ML-r2SCAN+U predicts that Al1 O2 Rh1 [R-3m] has a bulk modulus of 234 GPa.